Surrogate-model predictions

estimated r²SCAN+rVV10 run on cubic NdSe(100)/hexagonal SrP(101̄0) interface (remark: this method failed a lab check: work of separation) finished: ideal work of separation (W_sep) = 1.11 J m-2